Surrogate-model predictions

According to ML-r2SCAN+rVV10, Fm-3m Rh(100) on P4/mmm MnAl(001) has a work of separation of 6 J/m^2.
At the ML-r2SCAN+rVV10 level, P63/mmc Ru2B3(10-10) on Fm-3m Cu(111) shows a work of separation of 3.7 J/m^2.
At the ML-r2SCAN+rVV10 level, Cmcm ScGe2(001) on Pnma SnSe(100) (remark: this method failed a lab check: work of separation) shows a work of separation of 0.7 J/m^2.
According to ML-r2SCAN+rVV10, the tetragonal YSi2(001)/YScO3(001) interface (remark: this method failed a lab check: work of separation) has a work of separation of 1.3 J/m^2.
According to ML-r2SCAN+rVV10, the Pd3B(010)/AgScO2(0001) interface (remark: this method failed a lab check: work of separation) has a work of separation of 2.5 J/m^2.
According to ML-r2SCAN+rVV10, Im-3m V(110) on Fm-3m MgO(100) (remark: this method failed a lab check: work of separation) has a work of separation of 1.2 J/m^2.
According to ML-r2SCAN+rVV10, the Cr3Si(100)/Ba2Nb5O9(001) interface has a work of separation of 2 J/m^2.
According to ML-r2SCAN+rVV10, the MgPd(111)/NiSb2(010) interface has a work of separation of 2.1 J/m^2.
According to ML-r2SCAN+rVV10, Fddd TiSi2(111) on P6/mmm NbAu2(11-20) has a work of separation of 3 J/m^2.
According to ML-r2SCAN+rVV10, the CrBr3(0001)/TiO2(101) [P4_2/mnm] interface has a work of separation of 0.3 J/m^2.
According to ML-r2SCAN+rVV10, Fm-3m CoSi2(110) on I-4 Cu2ZnSnS4(100) (remark: this method failed a lab check: work of separation) has a work of separation of 1.7 J/m^2.
At the ML-r2SCAN+rVV10 level, C2/m Zn2V2O7(110) on I4/mmm K2HgO2(110) shows a work of separation of 0.7 J/m^2.
According to ML-r2SCAN+rVV10, P4/nmm SrHBr(001) on I-42d AgGaSe2(101) has a work of separation of 0.2 J/m^2.
According to ML-r2SCAN+rVV10, the YbHg(110)/Ta2Te3(20-1) interface has a work of separation of 1.3 J/m^2.
According to ML-r2SCAN+rVV10, the Ho(0001)/BeSe(111)A interface (remark: this method failed a lab check: work of separation) has a work of separation of 2 J/m^2.
According to ML-r2SCAN+rVV10, R-3c LaCuO3(10-14) on R3m BaTiO3(11-20) (remark: this method failed a lab check: work of separation) has a work of separation of 2.8 J/m^2.